Estimates for ideal, clean interfaces

| crystal | theory | remark | interfacial work of separation [J/m2] |
|---|---|---|---|
| Pm-3m Ti3AlN(110) on Pm-3m ScPt3(100) | ML-estimated r2SCAN+rVV10 | - | 5.07 |
| P-6m2 TaN(10-11) on R-3 CaSnF6(11-20) | ML-estimated r2SCAN+rVV10 | this method failed a lab check: work of separation | 3.06 |
| I4/mcm Ta₂B (101) grown on Pm3̄m TiTc (100) | ML-estimated r2SCAN+rVV10 | - | 5.55 |
| R3̄m RbDyO₂ (0001) grown on Fm3̄m Rb₂PtCl₆ (111) | ML-estimated r2SCAN+rVV10 | - | 0.47 |
| Fm3̄m TaC (100) grown on P4₁32 Mo₃Al₂C (100) | ML-estimated r2SCAN+rVV10 | - | 3.28 |
| Pm3̄n Nb₃Te (110) grown on P3̄m1 MgI₂ (011̄1) | ML-estimated r2SCAN+rVV10 | this method failed a lab check: work of separation | 1.33 |
| P4/mmm TaRu (101) grown on I4/mcm CoSn₂ (110) | ML-estimated r2SCAN+rVV10 | - | 3.12 |
| P6₃/mmc Ti (0001) grown on Fd3̄m ZnCr₂O₄ (111) | ML-estimated r2SCAN+rVV10 | this method failed a lab check: work of separation | 4.07 |